# Output of a DFT surrogate for real and hypothetical materials (not first-principles results)

With ML-DFT (r2SCAN), we obtain for La14Ga7Co21Bi8Rh5 (P63/mmc) a plasma frequency ω_p of 1.38 eV. Calculations on La2AuNiO6 (P21/c) with ML-r2SCAN+U yield a plasma frequency ω_p of 1.48 eV. With ML-DFT (r2SCAN), we obtain for Sr10Co4Si5Rh6 (R3m) a plasma frequency ω_p of 1.61 eV. Calculations on ZnZrIn (Amm2) with ML-DFT (r2SCAN) yield a plasma frequency ω_p of 3.47 eV. Calculations on Y4Mg3Si2 (P2/m) with ML-DFT (r2SCAN) yield a plasma frequency ω_p of 2.17 eV. Calculations on SrHoMgScPt4 (I-42m) with ML-DFT (r2SCAN) yield a plasma frequency ω_p of 4.46 eV. With ML-DFT (r2SCAN), we obtain for Zr2Mn3Pd (Ama2) a plasma frequency ω_p of 1.86 eV. Calculations on MgFeCo2C (P4/mmm) with ML-DFT (r2SCAN) yield a plasma frequency ω_p of 2.28 eV. Calculations on Ba9SrAg3Ge8 (Pbam) with ML-DFT (r2SCAN) yield a plasma frequency ω_p of 1.30 eV. Calculations on LiMgIn3Si4Ni12Pd (P4mm) with ML-DFT (r2SCAN) yield a plasma frequency ω_p of 4.44 eV. With ML-DFT (r2SCAN), we obtain for In4SbP2Se2 (R3m) a plasma frequency ω_p of 2.33 eV. With ML-DFT (r2SCAN), we obtain for Ba2Rh4MgSi3 (P-4m2) a plasma frequency ω_p of 3.51 eV. Calculations on Hf4TiN4 (I4/m) with ML-DFT (r2SCAN) yield a plasma frequency ω_p of 3.69 eV. With ML-DFT (r2SCAN), we obtain for Nb5Cu4Si4 (I4/m) a plasma frequency ω_p of 2.59 eV. Calculations on Ti2ZrRh (P63/mmc) with ML-DFT (r2SCAN) yield a plasma frequency ω_p of 3.17 eV. With ML-DFT (r2SCAN), we obtain for Sc3Cu8 (C2/m) a plasma frequency ω_p of 3.91 eV.